The I_O defect in yttrium aluminium monoclinic (YAM) was studied in ML-r2SCAN with HSE06 band edges (remark: further charges may be stable), where its trap level Et − Ev (+1/0) equals 5.01 eV.
The Mo_La defect in La2MoO6 in P212121 was studied in ML-r2SCAN with HSE06 band edges (remark: further charges may be stable), where its trap level Et − Ev (+1/0) equals 3.21 eV.